Approximate values from a learned model for possibly hypothetical materials (not calculations).

ML-DFT (r2SCAN) run on LaCl2F (C2/c) finished: mh* = 2.92 mₑ
ML-r²SCAN+rVV10 run on Rb8AgSe3Br2Cl14 (P-1) finished: mh* = 11.8 mₑ
ML-DFT (r2SCAN) run on LiMgAlSi3As6 (Cc) finished: mh* = 0.57 mₑ
ML-r²SCAN+rVV10 run on C14F9Cu2P5Se2 (Pm) finished: mh* = 2.58 mₑ
ML-r²SCAN+rVV10 run on PH40Pb2C17Br8N7 (P1) finished: mh* = 1.10 mₑ
ML-r²SCAN+rVV10 run on CN3SO2F3 (P21/c) finished: mh* = 15.6 mₑ
ML-DFT (r2SCAN) run on NaBiCrMoO8 (Cmc21) finished: mh* = 4.3 mₑ
ML-r²SCAN+rVV10 run on BiGeS4 (P-1) finished: mh* = 1.69 mₑ
ML-r²SCAN+U run on Sr3NiC8O16 (P21/c) finished: mh* = 9.1 mₑ
ML-r²SCAN+U run on MgNiP2O7 (P21/c) finished: mh* = 11.7 mₑ
ML-DFT (r2SCAN) run on Hf2Ta3TiN9 (C2/c) finished: mh* = 0.82 mₑ
ML-r²SCAN+rVV10 run on Zn3Sn3Sb2P4 (I-42d) finished: mh* = 0.308 mₑ
ML-DFT (r2SCAN) run on HfZr2Zn2Cd2O10 (P1) finished: mh* = 3.09 mₑ
ML-r²SCAN+rVV10 run on BaRaTa2V2S12 (P-1) finished: mh* = 1.91 mₑ
ML-DFT (r2SCAN) run on AuAlPtS4 (P222) finished: mh* = 1.12 mₑ
ML-r²SCAN+rVV10 run on SrAl4Te7 (Pmn21) finished: mh* = 1.29 mₑ
ML-r²SCAN+U run on Fe11Mo6O32 (P-42m) finished: mh* = 13.1 mₑ
ML-r²SCAN+rVV10 run on Zr2Ti6SnO18 (P4/nbm) finished: mh* = 2.49 mₑ
ML-r²SCAN+rVV10 run on arsenic nitride (C2/m) finished: mh* = 0.70 mₑ
ML-DFT (r2SCAN) run on Ag2SrNp2O7 (I4/mmm) finished: mh* = 2.69 mₑ
ML-DFT (r2SCAN) run on Na2Ni2NpO4 (C2/m) finished: mh* = 7.5 mₑ
ML-DFT (r2SCAN) run on K2Sr(TeO3)2 (R-3m) finished: mh* = 5.8 mₑ
ML-DFT (r2SCAN) run on Ba3PbO5 (P4/ncc) finished: mh* = 2.53 mₑ
ML-r²SCAN+rVV10 run on Hg(TaO3)(OH) (P21/c) finished: mh* = 2.48 mₑ
ML-r²SCAN+rVV10 run on lithium zinc iodide (Fd-3m) finished: mh* = 1.15 mₑ
ML-r²SCAN+rVV10 run on Rb2TePtSe (P-4) finished: mh* = 1.51 mₑ
ML-DFT (r2SCAN) run on AuZr(SeO4)2 (P-1) finished: mh* = 11.8 mₑ
ML-r²SCAN+rVV10 run on AlFeS3 (Cmc21) finished: mh* = 2.01 mₑ
ML-r²SCAN+U run on Na2Fe3O6 (P-1) finished: mh* = 4.1 mₑ
ML-r²SCAN+U run on LiFeNb(P2O7)2 (P1) finished: mh* = 37 mₑ
ML-DFT (r2SCAN) run on Li3AsO3S (R3c) finished: mh* = 6.1 mₑ
ML-HSE06 with spin-orbit coupling where it matters, averaged at 300 K run on Dy2In2Sn2C3O16 (P4mm), carriers: holes finished: avg. mh* at the HSE06 level = 3.9 mₑ